{"compound": "rhombohedral CdAlSbSe", "space_group": "R3m, No. 160", "method": "ML-r2SCAN+rVV10", "F_vib(1000 K) [meV/atom]": -436}
{"compound": "rhombohedral Cs2LiRh3Br12", "space_group": "R3, No. 146", "method": "ML-r2SCAN + SOC", "SOC-induced valence-band spin splitting [meV]": 19.79}
{"compound": "hexagonal ScTa4Rh5", "space_group": "P6/mmm, No. 191", "method": "ML-DFT-r2SCAN", "V/N [Å³/atom]": 16.3}
{"compound": "cubic Ta2Ni3Rh", "space_group": "P4_132, No. 213", "method": "ML-DFT-r2SCAN", "remark": "probably metallic, and in good metals electrons carry most of the heat", "amorphous limit of the lattice thermal conductivity [W/m-K]": 1.03}
{"compound": "TiC(100) (Fm-3m) grown on IrGe(011) (Pnma)", "method": "ML-r2SCAN+rVV10", "shortest nearest-neighbour distance across the interface [Å]": 1.95}
{"compound": "cubic Re5SnC2", "space_group": "I-43m, No. 217", "method": "ML-DFT-r2SCAN", "C12 [GPa]": 205}
{"compound": "rhombohedral AgRhS2", "space_group": "R-3m, No. 166", "system": "native Rh interstitial (Rh_i), under the most favorable growth conditions for the defect", "method": "ML-r2SCAN with HSE06 band edges", "remark": "further charges may be stable", "defect formation energy of the +2 charge state for E_F at the valence band edge [eV]": 1.60}
{"compound": "FePtZn2", "space_group": "P4/mmm", "method": "ML-DFT-r2SCAN", "ratio of bulk modulus to shear modulus": 2.96}